Crystal, Space group, Theory, Result
Ca3Mg2Mn2P4, P-3m1, ML-DFT-r2SCAN, formation energy -1.05 eV/atom
R-3m CdCN2(01-12) on P63mc InN(11-20), -, ML-r2SCAN+rVV10 with HSE06 band edges, valence band lineup (film measured from the substrate) -0.06 eV